Ru (P63/mmc), dilute Y solute; ML-r²SCAN; heat of solution ΔH_sol from the pure element: 1.63 eV
Pd4Pt3Ag (C2/m); ML-r²SCAN; shear modulus μ: 57 GPa
I4/mcm V5Si3(100) on C2/m AlWO4(20-1); ML-r2SCAN+rVV10 with HSE06 band edges (remark: this method failed a lab check); n-type Schottky barrier height: 0.33 eV
Ni2GaAlS5 (P3m1); ML-HSE06; clamped-ion dielectric permittivity ε(∞): 6.58
amorphous Fe69Co19Sc12; ML-r²SCAN (remark: a learned potential made the glass); ΔE_f: 0.04 eV/atom
V4Cu5O13 (P21); ML-HSE06; estimated band-gap energy: 1.56 eV
Gd3Si5 deposited on GaN (10-10); ML-r2SCAN with HSE06 band edges (remark: this method failed a lab check; 4f levels left out); n-type Schottky barrier height: 0.74 eV
Ba3RhZn2 (Pnma); ML-r²SCAN; estimated band-gap energy: 0.00 eV
non-crystalline 78.8HfO2–21.2Y2O3 (mol%); ML-r2SCAN+rVV10 (remark: a learned potential made the glass); dens.: 8.05 g/cm³
film of CdSe (10-10) [P63mc] on SrHg (100) [Pm-3m]; ML-r2SCAN+rVV10 (remark: this method failed a lab check); separation work: 1.30 J/m^2
amorphous SiO2/HfO2 with an oxide layer of 50% In and 50% P; ML-r²SCAN (remark: a learned potential made the glass; this method failed a lab check; the HfO2 is largely crystalline); change in threshold voltage: -0.257 V
MgPtMoO6 (P312); ML-HSE06; estimated band-gap energy: 2.39 eV
HgMn5Br12(010) surface (C2/m); ML-r2SCAN+U+rVV10; surface energy σ: 0.34 J/m^2
BaTi2O5 (C2); ML-r2SCAN, quasi-harmonic to first order; mean linear thermal expansion coefficient at 300 K from r2SCAN: 10.1 10⁻⁶/K
La4N3 (R-3m), (0001) surface; ML-r2SCAN+rVV10; work function: 3.76 eV
BaMnBr4 (I41/amd); ML-r2SCAN+rVV10; m_e*: 1.69 m₀
Fr4Zr2Si3Te6O6 (R-3c); ML-r²SCAN; shear modulus μ: 11.6 GPa
Pb2Sc4HfO12(101) surface (P-1); ML-r²SCAN; ionisation energy: 6.77 eV
AlSb/In0.5Al0.5As0.25P0.75 interface grown on In0.875Al0.125As(001); ML-HSE06 + SOC (remark: this method failed a lab check); conduction-band edge of In0.5Al0.5As0.25P0.75 above that of AlSb: -0.46 eV
Li12Y2Al3Cu (Fmmm); ML-r²SCAN; shear modulus μ: 18.9 GPa
non-crystalline 22.7Nb2O5–41.7TiO2–28.2GeO2–7.4SiO2 (mol%); ML-r2SCAN with HSE06's shift (remark: a learned potential made the glass; this method failed a lab check); estimated optical band gap (Tauc): 4.27 eV
YN2 (I4/mmm), (110) surface; ML-r²SCAN; O adsorption energy (r2SCAN): -0.08 eV
CsBiMgSe3 (P21/m); ML-HSEsol; ε_s: 18.3
Sb (0001) coating on Y2Si2O7 (110); ML-r2SCAN+rVV10 with HSE06 band edges; n-type Schottky barrier height: 3.32 eV
face-centered cubic Zn, lanthanum dissolved at low concentration; ML-r²SCAN; heat of solution ΔH_sol from the pure element: 0.23 eV
ScPtNi(121) surface (Imma); ML-r²SCAN; surface energy σ: 1.83 J/m^2
Cr3Ge on In2AsP(110); ML-r²SCAN; interface energy per unit area: 1.60 J/m^2
amorphous W63Sc25Y12; ML-r²SCAN (remark: a learned potential made the glass; the modulus is about 15% above a fully relaxed glass's); elastic modulus (E): 101 GPa
Bi2Te3 monolayer/Sb (01-12) interface; ML-r2SCAN+rVV10 with HSE06 band edges (remark: this method failed a lab check); n-type Schottky barrier height: -0.62 eV
Fe (110) coating on Ti-terminated Ti3AlC2 (0001); ML-r2SCAN+rVV10 (remark: this method failed a lab check); ideal work of separation (W_sep): 4.70 J/m^2
amorphous Ti66Ta19B15 oxide; ML-r2SCAN+rVV10 (remark: a learned potential made the glass); ΔE_f: -3.12 eV/atom
Sc3GeS (C2/c); ML-r2SCAN+rVV10; shear modulus μ: 49.0 GPa